Estimates, from a fitted model

For each compound: ML-estimated E_g [electron volts]; ML-estimated T_m [kelvin]; ML-estimated Young's modulus [GPa]
SiC0.98N0.02 | 2.72, 2705, 420
BiBr0.6Cl0.4 | 0.38, 596, 21
ZnNi(SeCeN)4 | 1.04, 1637, 110
YAgSe2 | 1.86, 1394, 62
Lu0.18Tm0.82VO4 | 3.68, 2004, 150
Zn0.98Hg0.02Se | 2.44, 1698, 74
K2Fe0.25Ni0.75Ge3Se8 | 1.64, 884, 29
LiZnP0.95As0.05 | 2.04, 1463, 130